formula	theory	remark	interface separation energy [J m-2]
film of LaH<sub>2</sub>(110) on cubic CdSe(110)	ML-r2SCAN+rVV10	this method failed a lab check	1.36